Estimates for ideal, clean interfaces

## tetragonal MoO2(001) deposited on NbIr(101)
ML-estimated r2SCAN+rVV10 results
work of separation: 3.23 J/m²

## I41md TaP(103) on R-3m RbNdS2(10-11)
ML-estimated r2SCAN+rVV10 results
remark: this method failed a lab check: work of separation
work of separation: 0.42 J/m²

## TaSi2(0001) deposited on NbGe2(0001)
ML-estimated r2SCAN+rVV10 results
work of separation: 4.8 J/m²

## NbAs(001) deposited on NiSi(001)
ML-estimated r2SCAN+rVV10 results
work of separation: 4.27 J/m²

## Pm-3m ScRh3(100) on Fm-3m CaO(100)
ML-estimated r2SCAN+rVV10 results
remark: this method failed a lab check: work of separation
work of separation: 1.17 J/m²

## Ni3Se2(10-11) deposited on CaZn2P2(0001)
ML-estimated r2SCAN+rVV10 results
remark: this method failed a lab check: work of separation
work of separation: 0.61 J/m²

## Cu2CdSiTe4(001) deposited on InP(100)
ML-estimated r2SCAN+rVV10 results
work of separation: 1.34 J/m²

## BiTaO4(110) deposited on LaNbO4(110)
ML-estimated r2SCAN+rVV10 results
work of separation: 1.27 J/m²

## HfTe3(001) deposited on AlSb(100)
ML-estimated r2SCAN+rVV10 results
remark: this method failed a lab check: work of separation
work of separation: 0.5 J/m²

## NiSi(111) deposited on hexagonal NbN(10-10)
ML-estimated r2SCAN+rVV10 results
work of separation: 2.49 J/m²

## Cu3NbSe4(100) deposited on SrTiO3(100)
ML-estimated r2SCAN+rVV10 results
work of separation: 0.99 J/m²

## Nb5Se4(100) deposited on Mo3B2(110)
ML-estimated r2SCAN+rVV10 results
work of separation: 1.8 J/m²

## WC(10-11) deposited on SiGe(110)
ML-estimated r2SCAN+rVV10 results
remark: this method failed a lab check: work of separation
work of separation: 3.24 J/m²

## Fm-3m NbN(100) on I4/mcm Ta2Si(211)
ML-estimated r2SCAN+rVV10 results
work of separation: 2.82 J/m²

## LaCu2(0001) deposited on SiS2(100)
ML-estimated r2SCAN+rVV10 results
remark: this method failed a lab check: work of separation
work of separation: 1.32 J/m²

## RbHoSe2(11-20) deposited on hexagonal CdSe(10-10)
ML-estimated r2SCAN+rVV10 results
work of separation: 0.58 J/m²

## V2AlC(0001) deposited on SrSb2O6(10-11)
ML-estimated r2SCAN+rVV10 results
remark: this method failed a lab check: work of separation
work of separation: 3.39 J/m²

## PdCu3(100) deposited on Ca3SnO(110)
ML-estimated r2SCAN+rVV10 results
remark: this method failed a lab check: work of separation
work of separation: 1.69 J/m²

## Zr2Si(001) deposited on NiS(02-21)
ML-estimated r2SCAN+rVV10 results
work of separation: 4.21 J/m²

## Ta(100) deposited on NbTe4(100)
ML-estimated r2SCAN+rVV10 results
work of separation: 2.8 J/m²

## CoGa(110) deposited on Ag2SO4(011)
ML-estimated r2SCAN+rVV10 results
remark: this method failed a lab check: work of separation
work of separation: 1.41 J/m²

## ZnRh2O4(100) deposited on MgSiAs2(001)
ML-estimated r2SCAN+rVV10 results
work of separation: 3.57 J/m²

## Fd-3m ZrW2(100) on Fm-3m GeTe(100)
ML-estimated r2SCAN+rVV10 results
remark: this method failed a lab check: work of separation
work of separation: 3.32 J/m²

## ZnTiO3(0001) deposited on LiNbO2(0001)
ML-estimated r2SCAN+rVV10 results
work of separation: 1.79 J/m²